compound; space group; method; electron effective mass along [001] [mₑ]
monoclinic Ba4Ca11Zn6F42; C2/m, no. 12; ML-r2SCAN; 0.60